Estimates for ideal, clean interfaces

{"formula": "cubic CsHgF₃(100)/cubic FeSi(100) stack", "xc": "surrogate r2SCAN+rVV10", "work of separation W_sep [J/m^2]": 1.9}